* Ni3Ru2O5(OH)4 (space group P31m): ML-r2SCAN+U+rVV10 hole effective mass mh* 3.6 mₑ